amorphous Sb13As5Se82 was studied in ML-HSE06 (remark: a learned potential made the glass), where its estimated gap without tail states equals 1.8 eV.

I-42d ZnSnAs2(110) on Fm-3m Rb2O(111) was studied in ML-r2SCAN+rVV10 with HSE06 band edges, where its valence offset (film less substrate) equals 0.0 eV.

the LiSiAlO4 (112) surface (space group I-4) was studied in ML-r2SCAN+rVV10, where its surface energy equals 1.7 J/m2.

Within ML-HSE06, La2PtO5 (space group C2/m) is found to have an estimated band gap of 3.0 eV.

Within ML-r2SCAN+rVV10, Ge12H8Cu2N4S3 (space group P21) is found to have a hole mass of 1.4 m_e.

Within ML-r2SCAN+rVV10, the (211) surface of Hf4Pd3Se (space group Im-3m) is found to have a surface energy of 1.6 J/m2.

the InP/InAlAs (In fraction 0.625) interface, pseudomorphic on GaSb(110) was studied in ML-HSE06+SOC (remark: this method failed a lab check), where its hole barrier from the first layer into the second equals -0.2 eV.

Rb3Cr2Br9 (space group P63/mmc) was studied in ML-r2SCAN+U+rVV10, where its formation energy equals -1.5 eV/atom.

Within ML-r²SCAN, the ordered Hf0.25Zr0.75Zn (113) surface (space group P4/mmm) is found to have a work function of 4.0 eV.

Hf6GaSn (space group P4/mmm) was studied in ML-PBEsol, where its shear modulus equals 55 GPa.

Within ML-r2SCAN with HSE06 band edges, the Al_Ga defect in CaGaO(BO3) (space group Ccc2) (at the allowed chemical potentials that minimize its formation energy) (remark: further charges may be stable) is found to have a formation energy with Fermi level in mid gap of 0.2 eV.

Within ML-HSE06, the (101) surface of Bi4VTe7 (space group C2) (from the bulk band edges) is found to have an ionization potential of 5.0 eV.

Within ML-r2SCAN and r2SCAN+rVV10, Li2BeCl4 (space group I-42m) is found to have a static dielectric constant of 4.3.

Within ML-r2SCAN+rVV10, cubic RbF(100) on SeO2(110) [P41212], fit 3 (remark: this method failed a lab check) is found to have a work of separation of 0.3 J/m².

the PtTe/PtSe2 monolayer junction was studied in ML-r2SCAN+rVV10, where its unrelaxed work of separation equals 0.4 J/m².

Within ML-HSE06, amorphous La37Mg31Ta23Si9 oxide (remark: a learned potential made the glass) is found to have an estimated gap with tail states of 5.2 eV.

The (110) surface of Ca3In2N4 (space group C2/c) (from the bulk band edges) was studied in ML-r²SCAN, where its ionization potential equals 3.4 eV.

Within ML-r2SCAN+rVV10, the (11-20) surface of RbBaF3 (space group R3c) is found to have a surface energy of 0.4 J/m2.

Within ML-HSE06+SOC, the CdSe/MgCdTe (Mg fraction 0.125) interface, pseudomorphic on InP(001) (remark: this method failed a lab check) is found to have an electron barrier from the first layer into the second of 0.8 eV.

Y3Ag3Te8S (space group P-3m1) was studied in ML-r2SCAN+rVV10 (remark: without LO-TO splitting), where its highest zone-center phonon equals 220 cm-1.

Ga4O3(AsO4)2 (space group P-1) was studied in ML-r2SCAN+U, where its electron effective mass equals 0.4 m_e.

Within ML-r2SCAN with HSE06 band edges, the Li_Be defect in BeGeAs2 (space group I-42d) (at the allowed chemical potentials that minimize its formation energy) (remark: further charges may be stable) is found to have a formation energy with Fermi level in mid gap of 0.6 eV.

AuY3O6 (space group P-1) was studied in ML-HSE06, where its estimated band gap equals 3.5 eV.

the Ge5Zn4 (110) surface (space group I4/mmm) was studied in ML-r²SCAN, where its work function equals 4.5 eV.